Task: estimate the ML-DFT (r2SCAN) result for the silver–tellurium anti-site defect pair in Ag3Te2 in Cmcm, #63 (charge: 0).
Answer: formation energy of a close antisite pair 1.24 eV